A fitted model's guesses for possibly hypothetical materials (not first-principles results).

Q: What does ML-r2SCANh give for Hf2SnO6 (space group P4_2/mnm, tetragonal) (remark: without LO-TO splitting)?
A: The highest zone-center phonon frequency is 798 cm⁻¹.

Q: What does ML-r2SCAN+rVV10 give for Cu2InGaTe4 (space group I-4) (remark: without LO-TO splitting)?
A: The highest zone-center phonon frequency is 202 cm⁻¹.

Task: estimate the ML-r²SCAN result for Mg2ScOsO6 (space group P2_1/c, monoclinic) (remark: without LO-TO splitting).
Answer: highest zone-center phonon frequency 778 cm⁻¹

Task: estimate the ML-r²SCAN result for HfTi2O6 (space group P4_2/mnm, tetragonal) (remark: without LO-TO splitting).
Answer: highest zone-center phonon frequency 817 cm⁻¹

Task: estimate the ML-r²SCAN result for CaMg3Al12Si4P20 (space group P2_1, monoclinic) (remark: without LO-TO splitting).
Answer: highest zone-center phonon frequency 508 cm⁻¹

Task: estimate the ML-r2SCAN+U result for CuNi2(AsO4)2 (space group P21/c) (remark: without LO-TO splitting).
Answer: highest zone-center phonon frequency 874 cm⁻¹

Q: What does ML-r2SCAN+rVV10 give for SrCaCdAsP (space group Cmc2_1, orthorhombic) (remark: without LO-TO splitting)?
A: The highest zone-center phonon frequency is 277 cm⁻¹.

Q: What does ML-r²SCAN give for Tl8W3O13 (space group P2, monoclinic) (remark: without LO-TO splitting)?
A: The highest zone-center phonon frequency is 897 cm⁻¹.

Q: What does ML-r2SCAN+rVV10 give for LiAuCl4 (space group P2_1/c, monoclinic) (remark: without LO-TO splitting)?
A: The highest zone-center phonon frequency is 387 cm⁻¹.

Q: What does ML-HSE06 give for CaPd(CO3)2 (space group Imma, orthorhombic) (remark: without LO-TO splitting)?
A: The highest zone-center phonon frequency is 1566 cm⁻¹.

Q: What does ML-r2SCAN+U give for Sr2CoVO6 (space group I4/m, tetragonal) (remark: without LO-TO splitting)?
A: The highest zone-center phonon frequency is 801 cm⁻¹.

Q: What does ML-r2SCAN+rVV10 give for CsPrSeS (space group Pbcm, orthorhombic) (remark: without LO-TO splitting)?
A: The highest zone-center phonon frequency is 254 cm⁻¹.

Q: What does ML-r²SCAN give for TiPdPt2O6 (space group Cmmm, orthorhombic) (remark: without LO-TO splitting)?
A: The highest zone-center phonon frequency is 725 cm⁻¹.

Q: What does ML-r²SCAN give for La5Sb2P (space group Pnma, orthorhombic) (remark: without LO-TO splitting)?
A: The highest zone-center phonon frequency is 203 cm⁻¹.

Task: estimate the ML-r2SCAN+rVV10 result for BaLaAuTeSe2 (space group Cmcm, orthorhombic) (remark: without LO-TO splitting).
Answer: highest zone-center phonon frequency 166 cm⁻¹

Task: estimate the ML-r2SCAN+rVV10 result for MgSc2S4 (space group C2/m, monoclinic) (remark: without LO-TO splitting).
Answer: highest zone-center phonon frequency 383 cm⁻¹

Q: What does ML-r²SCAN give for Na3Zn2Ir4Pb3O20 (space group P-1, triclinic) (remark: without LO-TO splitting)?
A: The highest zone-center phonon frequency is 723 cm⁻¹.

Q: What does ML-r2SCAN+rVV10 give for K3P2Br9 (space group P-3m1, trigonal) (remark: without LO-TO splitting)?
A: The highest zone-center phonon frequency is 312 cm⁻¹.

Q: What does ML-r2SCAN+rVV10 give for CuAlSn2P4 (space group Pc, monoclinic) (remark: without LO-TO splitting)?
A: The highest zone-center phonon frequency is 422 cm⁻¹.

Q: What does ML-r²SCAN give for Ca4UON4 (space group I4/m, tetragonal) (remark: without LO-TO splitting)?
A: The highest zone-center phonon frequency is 629 cm⁻¹.

Q: What does ML-r2SCAN+U give for CaTi2O4 (space group Pmmn, orthorhombic) (remark: without LO-TO splitting)?
A: The highest zone-center phonon frequency is 656 cm⁻¹.

Q: What does ML-r²SCAN give for SrPdSn (space group C222_1, orthorhombic) (remark: without LO-TO splitting)?
A: The highest zone-center phonon frequency is 182 cm⁻¹.

Task: estimate the ML-r²SCAN result for SrTaO2N (space group C222_1, orthorhombic) (remark: without LO-TO splitting).
Answer: highest zone-center phonon frequency 983 cm⁻¹

Task: estimate the ML-r²SCAN result for Te6S3O20 (space group Pmn2_1, orthorhombic) (remark: without LO-TO splitting).
Answer: highest zone-center phonon frequency 1210 cm⁻¹

Q: What does ML-r2SCAN+U+rVV10 give for CaCr2F12 (space group P-1, triclinic) (remark: without LO-TO splitting)?
A: The highest zone-center phonon frequency is 759 cm⁻¹.

Q: What does ML-r²SCAN give for LaSc5N6 (space group C2/m, monoclinic) (remark: without LO-TO splitting)?
A: The highest zone-center phonon frequency is 641 cm⁻¹.

Q: What does ML-r²SCAN give for Y2FeC4 (space group Ibam, orthorhombic) (remark: without LO-TO splitting)?
A: The highest zone-center phonon frequency is 1414 cm⁻¹.

Q: What does ML-r²SCAN give for PtSn4 (space group Ccce, orthorhombic) (remark: without LO-TO splitting)?
A: The highest zone-center phonon frequency is 161 cm⁻¹.

Q: What does ML-r2SCAN+rVV10 give for ramanite-(Rb) (RbB5O6(OH)4·2H2O) (remark: without LO-TO splitting)?
A: The highest zone-center phonon frequency is 3592 cm⁻¹.

Task: estimate the ML-r²SCAN result for Sr2Tl6Cr2P2SeO10 (space group P-42_1m, tetragonal) (remark: without LO-TO splitting).
Answer: highest zone-center phonon frequency 999 cm⁻¹

Task: estimate the ML-r2SCAN+rVV10 result for CaSbF7 (space group P-1, triclinic) (remark: without LO-TO splitting).
Answer: highest zone-center phonon frequency 680 cm⁻¹

Q: What does ML-r2SCAN+rVV10 give for Ba3GaSb3 (space group Cmce, orthorhombic) (remark: without LO-TO splitting)?
A: The highest zone-center phonon frequency is 195 cm⁻¹.